# Surrogate-model predictions for known or invented materials

[ML-r²SCAN with HSE06 band edges] InTaO4 (P2/c), interstitial H (remark: further charges may be stable): transition level above valence band (+1/0) = 4.65 eV
[ML-hybrid DFT (HSE06)] MgS (R3m), F on S's site (remark: further charges may be stable): transition level above valence band (+1/0) = 3.72 eV
[ML-r²SCAN with HSE06 band edges] YAgSe2 (P2_12_12_1, No. 19), interstitial Ag (Ag_i) (remark: further charges may be stable): transition level above valence band (+1/0) = 2.01 eV
[ML-r²SCAN with HSE06 band edges] InBO3 (R-3c, No. 167), N on the O site (N_O) (remark: further charges may be stable): transition level above valence band (+1/0) = 1.04 eV
[ML-r²SCAN with HSE06 band edges] Cu2Ge7O16 (P-4b2, No. 117), Ge antisite on the Cu site (Ge_Cu) (remark: further charges may be stable): transition level above valence band (+1/0) = 3.34 eV
[ML-r²SCAN with HSE06 band edges] TiSnO3 (P2_1/m, No. 11), O-site vacancy (V_O) (remark: further charges may be stable): transition level above valence band (+1/0) = 1.92 eV
[ML-hybrid DFT (HSE06)] Sr3Ga2O6 (I4/mmm, No. 139), La on the Sr site (La_Sr) (remark: further charges may be stable): transition level above valence band (+1/0) = 2.89 eV
[ML-hybrid DFT (HSE06)] C12H18BBrN3P (P-1), interstitial B (remark: further charges may be stable): transition level above valence band (+1/0) = 2.38 eV
[ML-r²SCAN with HSE06 band edges] Mg3HgO4 (Cmmm), Cl on O's site (remark: further charges may be stable): transition level above valence band (+1/0) = 2.15 eV
[ML-r²SCAN with HSE06 band edges] Ba7MgZn4S12 (Pnma, No. 62), interstitial S (S_i) (remark: further charges may be stable): transition level above valence band (+1/0) = 0.46 eV
[ML-hybrid DFT (HSE06)] weberite Ca2Sb2O7, Se on the Sb site (Se_Sb) (remark: further charges may be stable): transition level above valence band (+1/0) = 2.49 eV
[ML-r²SCAN with HSE06 band edges] CuZnGaTe3 (Cm, No. 8), Co on the Zn site (Co_Zn) (remark: further charges may be stable): transition level above valence band (+1/0) = 0.01 eV